Estimated by a model fitted to DFT

crystal; space group; system; method; remark; result
C; Fd-3m; P on C's site next to Sb on C's site; ML-HSE06; shallow levels aren't counted; (1+/2+) CTL above the VBM 2.98 eV
ordered Hf₀.₅Zr₀.₅O₂; Pc, #7; complex formed by a Sr atom occupying a Zr lattice site and an O self-interstitial (Sr_Zr–Oᵢ), compositionally ordered alloy; ML-predicted HSE06; -; pair binding energy ((Sr_Zr–Oᵢ)²⁺ from Sr_Zr⁰ + Oᵢ²⁺, positive if bound) 1.31 eV
4H-SiC; P63mc; Ge on Si's site next to Sn on C's site; ML-estimated HSE06; -; pair binding energy ((Ge_Si–Sn_C)²⁺ from Ge_Si⁰ + Sn_C²⁺, positive if bound) -0.06 eV
monoclinic HfO₂; P2₁/c, #14; complex formed by an As atom occupying an O lattice site and a Ta atom occupying a Hf lattice site (As_O–Ta_Hf); surrogate HSE06; shallow levels aren't counted; acceptor ionization energy (1-/0) 4.8 eV
GaN; -; complex formed by a C atom occupying a Ga lattice site and an I atom occupying a N lattice site (C_Ga–I_N); surrogate HSE06; -; pair binding energy ((C_Ga–I_N)¹⁺ from C_Ga¹⁺ + I_N⁰, positive if bound) 2.11 eV
Si; -; complex formed by a Si vacancy and interstitial N (V_Si–Nᵢ); surrogate HSE06; -; pair binding energy ((V_Si–Nᵢ)⁰ from V_Si⁰ + Nᵢ⁰, positive if bound) 2.83 eV
monoclinic Ga₂O₃; -; complex formed by an In atom occupying a Ga lattice site and a Mo atom occupying a Ga lattice site (In_Ga–Mo_Ga); surrogate HSE06; -; pair binding energy ((In_Ga–Mo_Ga)⁰ from In_Ga⁰ + Mo_Ga⁰, positive if bound) 0 eV
bixbyite In₂O₃; -; complex formed by a Ti atom occupying an In lattice site and an Y atom occupying an In lattice site (Ti_In–Y_In); ML-predicted HSE06; -; pair binding energy (neutral pair from neutral constituents, positive if bound) 0.1 eV